Learned estimates of DFT results for materials that may not exist.

Calculations on C$_{12}$H$_{10}$SbBr$_3$P$_2$ in P$\bar{1}$ with ML-r²SCAN+rVV10 yield a longitudinal sound velocity v$_L$ of 3.0 km s⁻¹.
With ML-r2SCAN, we obtain for Y2Pd2Sb in R3m a longitudinal sound velocity v$_L$ of 4.2 km s⁻¹.
With ML-r2SCAN, we obtain for Y$_2$Sc$_4$Ge$_2$TeC$_2$ in P$\bar{6}$m2 a longitudinal sound velocity v$_L$ of 6.1 km s⁻¹.
Calculations on AuPS in R$\bar{3}$m with ML-r²SCAN+rVV10 yield a longitudinal sound velocity v$_L$ of 3.2 km s⁻¹.
With ML-r2SCAN, we obtain for Cu$_5$RuSi in P4/mmm a longitudinal sound velocity v$_L$ of 5.4 km s⁻¹.
With ML-r²SCAN+rVV10, we obtain for BiSCl in Pnma a longitudinal sound velocity v$_L$ of 2.9 km s⁻¹.
With ML-r2SCAN, we obtain for Cd$_4$B$_6$O$_{12}$Se in I$\bar{4}$3m a longitudinal sound velocity v$_L$ of 7.1 km s⁻¹.
Calculations on SrLaY$_9$Sc$_9$Fe$_2$ in P6$_3$/mmc with ML-r2SCAN yield a longitudinal sound velocity v$_L$ of 4.1 km s⁻¹.
With ML-r2SCAN, we obtain for Ta4Nb5Cu4IrAu5 in P4/nmm a longitudinal sound velocity v$_L$ of 4.4 km s⁻¹.
With ML-r2SCAN, we obtain for TiMoP$_2$ in Amm2 a longitudinal sound velocity v$_L$ of 7.6 km s⁻¹.
Calculations on La$_3$Mg$_4$Nb$_4$ in Immm with ML-r2SCAN yield a longitudinal sound velocity v$_L$ of 4.1 km s⁻¹.
With ML-r2SCAN, we obtain for NdSc$_3$Si$_5$N$_6$ in P6$_3$mc a longitudinal sound velocity v$_L$ of 8.5 km s⁻¹.
With ML-r2SCAN, we obtain for PtC in R$\bar{3}$m a longitudinal sound velocity v$_L$ of 4.8 km s⁻¹.
Calculations on Ga5Sn2Sb2Pd5 in P63/mcm with ML-r2SCAN yield a longitudinal sound velocity v$_L$ of 4.0 km s⁻¹.
With ML-r2SCAN, we obtain for Ta10Co8AsPd4 in I41/amd a longitudinal sound velocity v$_L$ of 4.8 km s⁻¹.
With ML-r²SCAN+U, we obtain for Sr2GeSnO6 in P4/mmm a longitudinal sound velocity v$_L$ of 7.2 km s⁻¹.
With ML-r2SCAN, we obtain for Sr$_2$Gd$_9$YCoRh$_2$ in P1 a longitudinal sound velocity v$_L$ of 2.9 km s⁻¹.
Calculations on Sr$_7$Pt$_4$O$_{13}$ in P2$_1$/c with ML-r²SCAN+U yield a longitudinal sound velocity v$_L$ of 4.8 km s⁻¹.
Calculations on Bi$_4$CuGeIr$_7$Te$_3$Se$_8$ in R3 with ML-r2SCAN yield a longitudinal sound velocity v$_L$ of 4.2 km s⁻¹.
With ML-r2SCAN, we obtain for BaRhSn in C2/m a longitudinal sound velocity v$_L$ of 3.0 km s⁻¹.
With ML-r²SCAN+rVV10, we obtain for MgCdSn2As4 in I-4 a longitudinal sound velocity v$_L$ of 4.2 km s⁻¹.
Calculations on Ta$_3$AuC$_2$ in P6$_3$/mmc with ML-r2SCAN yield a longitudinal sound velocity v$_L$ of 5.1 km s⁻¹.
Calculations on PdZn$_3$ in Pm$\bar{3}$m with ML-r2SCAN yield a longitudinal sound velocity v$_L$ of 4.5 km s⁻¹.
Calculations on Zr$_4$MoC$_4$N in P6$_3$/mmc with ML-r2SCAN yield a longitudinal sound velocity v$_L$ of 8.3 km s⁻¹.
With ML-r²SCAN+rVV10, we obtain for C$_7$H$_8$N$_2$O$_4$Nb in P$\bar{1}$ a longitudinal sound velocity v$_L$ of 3.7 km s⁻¹.
Calculations on C₁₃H₁₄AgFN₂O₄Se₂ in P1̄, No. 2 with ML-r²SCAN+rVV10 yield a longitudinal sound velocity v$_L$ of 3.1 km s⁻¹.
Calculations on Rb3Cu2SnTe9Au3 in Ibam with ML-r2SCAN yield a longitudinal sound velocity v$_L$ of 2.4 km s⁻¹.
With ML-r²SCAN+rVV10, we obtain for Ga$_4$AgGeTe$_4$Se$_4$ in P1 a longitudinal sound velocity v$_L$ of 3.1 km s⁻¹.
With ML-r2SCAN, we obtain for Ta$_3$SnF in Cmcm a longitudinal sound velocity v$_L$ of 4.1 km s⁻¹.
Calculations on Y$_6$As$_2$O$_3$Se in C2/m with ML-r²SCAN+rVV10 yield a longitudinal sound velocity v$_L$ of 5.6 km s⁻¹.
With ML-r2SCAN, we obtain for Hf2Ni4GaAl in P21 a longitudinal sound velocity v$_L$ of 5.1 km s⁻¹.
With ML-r2SCAN, we obtain for Sr3AgIn in Cmcm a longitudinal sound velocity v$_L$ of 3.1 km s⁻¹.